Neural-network predictions for materials that may not exist (not first-principles results)

We ran ML-HSE06 on NaSnZrS3 (space group P1, triclinic) and found that its predicted band gap including spin-orbit coupling is 0.42 eV. When Co4Al5Si (space group P3m1, trigonal) is calculated with ML-r2SCAN, the Fermi-level spin polarization magnitude is 3.3 %. When Mg5AlSn6 (space group Cmmm, orthorhombic) is calculated with ML-r2SCAN, the CIELAB lightness L* is 90.0. We ran ML-r2SCAN+rVV10 shifted to the HSE06 gap on Zn3(PO4)2·8H2O (space group C2/m) and found that its optical absorption edge at 1 μm⁻¹ (direct transitions only) is 7.01 eV. We ran ML-HSE06 on ZrU2O7 (space group C2/c, monoclinic) and found that its predicted band gap including spin-orbit coupling is 2.70 eV. We ran ML-r2SCAN+rVV10 shifted to the HSE06 gap on K2CaCuBr5 (space group C2/c) and found that its index of refraction along c at a wavelength of 589 nm is 1.79. We ran ML-r2SCAN on AgTi3Se6 (space group R-3, rhombohedral) and found that its optical reflectivity R at 450 nm is 29.9 %. When Li2UZrN4 (space group P2/m, monoclinic) is calculated with ML-HSE06, the predicted lowest direct bandgap is 2.36 eV. When BaBi2F8 (space group C2/m) is calculated with ML-r2SCAN, the m*_DOS (electrons) is 1.52 m_e. When RbTa7Ga10Cu7Ir7 (space group Pna21, orthorhombic) (absolute temperature 300 K) is calculated with ML-r2SCAN, the lattice thermal conductivity at a grain size of 100 nm is 2.26 W/(m·K). We ran ML-r2SCAN on Pd3B2Mg8 (space group R-3, rhombohedral) and found that its best-axis ρλ is 16.3 ×10⁻¹⁶ Ω m². When Mg6Zr2Sc2BiPdPt4 (space group P4/mmm) is calculated with ML-r2SCAN, the interband imaginary permittivity ε″ at 1 eV is 35.6. When Ni4RuPt3 (space group C2/m, monoclinic) is calculated with ML-r2SCAN, the C13 is 160 GPa. We ran ML-r2SCAN shifted to the HSE06 gap on K2Zn3(SeO3)4 (space group C2/c, monoclinic) and found that its η_max of an ideal 0.5 μm thick solar cell (direct transitions only) is 0.0 %. We ran ML-r2SCAN on Hf5Ti5C8S2 (space group I4mm) and found that its largest principal value of ωp is 3.95 eV. We ran ML-r2SCAN on Zr3Sc9Ag2Au6 (space group R-3m, rhombohedral) and found that its N(EF) is 0.74 per eV per atom. When Sn2SF2 (space group I41/amd, tetragonal) is calculated with ML-r2SCAN shifted to the HSE06 gap, the optical absorption edge at 1 μm⁻¹ (direct transitions only) is 2.34 eV. When Tl3CaCd2F9 (space group P-3m1, trigonal) is calculated with ML-HSE06, the predicted direct band gap with SOC is 5.26 eV. When Y2Sc3Bi3Ir2 (space group F222, orthorhombic) is calculated with ML-r2SCAN, the ħω_p (intraband, unscreened) is 1.41 eV. We ran ML-r2SCAN on the (0 0 1) facet of ordered GeTe0.2Se0.8 (space group C2/m, monoclinic) and found that its predicted surface gap is 0.22 eV. We ran ML-r2SCAN on ScMnZn (space group Imma, orthorhombic) and found that its C11 is 156 GPa. When Al5N4 (space group I-4m2, tetragonal) is calculated with ML-r2SCAN, the volume per atom is 10.9 Å^3/atom. When ScRh5Al4 (space group P4/mmm) is calculated with ML-r2SCAN, the −ε′/ε″ (633 nm) is 0.04. We ran ML-r2SCAN on Sc2TiAlN (space group P3, trigonal) and found that its bulk/shear modulus ratio is 1.41. We ran ML-r2SCAN shifted to the HSE06 gap on Rb2SrP4O12 (space group I-4, tetragonal) and found that its n⊥c (λ = 589 nm) is 1.55. We ran ML-r2SCAN on Li3Sc12TeRuPt14 (space group P-62m) and found that its average acoustic velocity is 2.27 km/s. When YbTc2Ge3 (space group Cmc21, orthorhombic) is calculated with ML-r2SCAN, the real permittivity ε′ at 633 nm is 6.7. When Ta18Co12Si3B8 (space group Fddd, orthorhombic) is calculated with ML-r2SCAN, the minimum plasma frequency is 1.46 eV. When the P6/mmm YGa2(10-11)/P63/mmc WSe2(0001) interface is calculated with ML-r2SCAN+rVV10, the minimum distance across the interface d_min is 2.98 angstrom. When AgF3 (space group P321, trigonal) is calculated with ML-r2SCAN, the C11 is 25 GPa. We ran ML-r2SCAN on RhPS (space group P213, cubic) (absolute temperature 300 K) and found that its κ-weighted median phonon relaxation time is 39.4 ps. When LaRhSO6 (space group P-31c) is calculated with ML-r2SCAN, the predicted band gap including spin-orbit coupling is 2.12 eV.